## TiCo4Ni5Ir2 (C2/m)
ML-r2SCAN meta-GGA results
ΔHf: -0.12 eV per atom

## GaAsSe2S (Pnma)
ML-HSE06+D3 results
predicted band gap: 1.71 eV

## Tl2(TeO3)3 (P21/c)
ML-r2SCAN+rVV10 results
hole mass: 4.3 m_0

## Ca3BeZnAs2S2 (R3m), neutral S vacancy, S-rich
ML-r2SCAN+rVV10 results
energy of formation: 5.53 eV

## (110) ScAlBi surface (F-43m)
ML-r2SCAN meta-GGA results
specific surface energy: 0.53 J/m²

## WSe2 monolayer/Ag(111) interface
ML-r2SCAN+rVV10 results
Wad (unrelaxed): 0.64 J/m²

## ZnSc2S4 (P63mc)
ML-G0W0 with spin-orbit coupling results
predicted band gap: 2.38 eV

## largely disordered SrPt on amorphous HfO2
ML-r2SCAN meta-GGA results
remark: a learned potential made the glass
W_sep (unrelaxed): 2.90 J/m²